Calculated results with some random noise added

- monoclinic hafnium dioxide, (F<sub>O</sub>–Ti<sub>Hf</sub>) defect complex: approximate HSE06 (0/−) level's depth below the conduction band minimum 1.21 eV